* RbBiSiS4 [#14], Si-site Dy: ML-HSE06 (remark: further charges may be stable; 4f levels left out) transition level ε(+/0) measured from the VBM 0.82 eV
* film of cubic GaSb(111)A on orthorhombic LaGaO3(110): ML-r2SCAN+rVV10 (remark: this method failed a lab check) work of separation W_sep 0.98 J/m^2
* In5SiS4 [#87]: ML-r²SCAN compression modulus 55 GPa
* Al4V4B4PbO17 [#5]: ML-r2SCAN+U compression modulus 178 GPa
* Cd5B2O8 [#12], (221) slab: ML-r²SCAN ionization potential (IP) 5.60 eV
* amorphous SiO2/HfO2 stack with an oxide layer whose cations are 75% zirconium and 25% gadolinium: ML-r²SCAN (remark: a learned potential made the glass; this method failed a lab check; the HfO2 is largely crystalline) ΔVT -0.167 V
* In [I4/mmm], dilute Hf solute: ML-r²SCAN enthalpy of dissolution of the solute from its elemental form 0.12 eV
* Ca3SeO6 [#14]: ML-r2SCANh ε(0) 14.0
* film of cubic ZnS(100) on tetragonal SnO2(100): ML-r2SCAN+rVV10 (remark: this method failed a lab check) work of separation W_sep 0.89 J/m^2
* crystalline Ti3HfN4 on amorphous HfO2: ML-r²SCAN (remark: a learned potential made the glass; this method failed a lab check) effective work function (EWF) 3.61 eV
* BaHfF6 [P-1], (01-1) surface, from the bulk band edges: ML-r2SCAN+U ionization potential (IP) 9.67 eV
* Ca4Be4ZnGaNi4 [#71]: ML-r²SCAN predicted band-gap energy 0.00 eV
* Ga0.45Mg0.35La0.11Al0.09O1.325 glass: ML-HSE06 (remark: a learned potential made the glass) predicted electronic band gap taking tail states into account 4.54 eV
* body-centered cubic W, dilute limit of Sn doping: ML-r²SCAN enthalpy of dissolution of the solute from its elemental form 1.84 eV
* Li9PuZn3F19 [P3m1]: ML-r²SCAN mh 20.0 m₀
* N16H28O2S2Si4 [#2]: ML-r2SCAN+rVV10 conduction-band effective mass 0.56 m₀
* Ni(111)/zinc blende-structured SiC(110) interface: ML-r2SCAN+rVV10 with HSE06 band edges electron Schottky barrier 0.69 eV
* Ag2Al2Te3S [C2], N on Te's site, in the growth that favours it most: ML-r2SCAN with HSE06 band edges (remark: further charges may be stable) midgap formation energy 2.53 eV
* Si0.45W0.35Al0.1Sr0.1O2.2 glass: ML-r2SCAN+rVV10 (remark: a learned potential made the glass) mass density ρm 3.93 g/cm^3
* rutile IrO2(100)/hexagonal BN(0001) Schottky contact: ML-r2SCAN+rVV10 with HSE06 band edges (remark: this method failed a lab check) electron Schottky barrier 4.44 eV
* orthorhombic PtGe(001)/hexagonal CdS(10-10) Schottky contact: ML-r2SCAN+rVV10 with HSE06 band edges (remark: this method failed a lab check) electron Schottky barrier 0.46 eV
* Se21Si24Te46Y9 glass: ML-r2SCAN+rVV10 (remark: a learned potential made the glass) E_form -0.28 eV atom⁻¹
* Cd2SeTe(110) with an Os overlayer: ML-r²SCAN interfacial energy γ 2.05 J/m^2
* BaCaZr2O6 [#65]: ML-HSE06 (remark: without LO-TO splitting) highest optical phonon frequency at Γ 798 1/cm
* V2WRu9 [#160]: ML-PBEsol room-temperature resistivity 31.1 μΩ·cm
* Zn0.73Te0.15In0.12O1.21 glass: ML-r2SCAN+rVV10 (remark: a learned potential made the glass) mass density ρm 5.79 g/cm^3
* FeAl2O4 [I-4]: ML-r2SCAN+U, with HSE06's ε∞ ε(0) 7.0
* Mn2Ge [#194], (10-10) slab: ML-r²SCAN work function φ 4.45 eV
* B15Co46H31O8 glass (1.870 g/cm3): ML-r2SCAN+rVV10 (remark: a learned potential made the glass) Young's modulus E 122 GPa
* zinc-blende ZnTe(100) on perovskite YScO3(001): ML-r2SCAN+rVV10 with HSE06 band edges valence band discontinuity ΔEv (positive if higher in ZnTe) 2.50 eV
* B0.81Bi0.19O1.5 glass: ML-r2SCAN with HSE06's shift (remark: a learned potential made the glass; this method failed a lab check) predicted Tauc gap energy ET 4.86 eV
* I4/mcm CuAl2(211) on R-3m RbSmS2(10-14): ML-r2SCAN+rVV10 with HSE06 band edges (remark: this method failed a lab check; 4f levels left out) electron Schottky barrier 0.64 eV